Neural-network predictions for real and hypothetical materials (not simulated directly):

When a gallium-on-silicon substitution in dimagnesium silicate (Mg₂SiO₄) (space group P-3m1) is calculated with ML-DFT-HSE06 (remark: further charges may be stable), the acceptor level (0/-1) above E_v is 1.3 eV.
We ran ML-DFT-HSE06 on a silicon-on-phosphorus substitution in Ba1 Mg2 P2 (space group I4/mmm) (remark: further charges may be stable) and found that its acceptor level (0/-1) above E_v is 0.7 eV.
When a magnesium-on-yttrium substitution in Ga1 O6 Y3 (space group P-1) is calculated with ML-DFT-HSE06 (remark: further charges may be stable), the acceptor level (0/-1) above E_v is 1.0 eV.
When rhodium on the mercury site in Hg2 O6 Rh1 Ta1 (space group P-1) is calculated with ML-DFT-HSE06 (remark: further charges may be stable), the acceptor level (0/-1) above E_v is 1.8 eV.
When O vacancy in ZnGeO3 (space group Pnma) is calculated with ML-DD-RSH-CAM (remark: further charges may be stable), the acceptor level (0/-1) above E_v is 4.9 eV.
We ran ML-DFT-HSE06 on an aluminum-on-germanium substitution in Cu2 Ge1 Te4 Zn1 (space group I-4) (remark: further charges may be stable) and found that its acceptor level (0/-1) above E_v is 0.0 eV.
When Zr on Te's site in Sb2OTe2 (space group R-3m) is calculated with ML-DFT-HSE06 (remark: further charges may be stable), the acceptor level (0/-1) above E_v is 0.3 eV.
When a manganese-on-indium substitution in In2 Se4 Sr1 (space group Fddd) is calculated with ML-DFT-HSE06 (remark: further charges may be stable), the acceptor level (0/-1) above E_v is 0.7 eV.
When a lithium-on-selenium substitution in Rh2 Se3 Si3 (space group R-3) is calculated with ML-DFT-HSE06 (remark: further charges may be stable), the acceptor level (0/-1) above E_v is 0.3 eV.
We ran ML-r2SCAN with HSE06 band edges on a nitrogen-on-oxygen substitution in zirconium(IV) silicate (ZrSiO₄) (space group I4₁/amd) (remark: further charges may be stable) and found that its acceptor level (0/-1) above E_v is 2.5 eV.
When a tantalum-on-zirconium substitution in O8 Sr6 Zr1 (space group Fm-3m) is calculated with ML-DFT-HSE06 (remark: further charges may be stable), the acceptor level (0/-1) above E_v is 5.3 eV.
When a sulfur-on-fluorine substitution in Bi2 F2 Ge1 O4 (space group Pnma) is calculated with ML-r2SCAN with HSE06 band edges (remark: further charges may be stable), the acceptor level (0/-1) above E_v is 1.6 eV.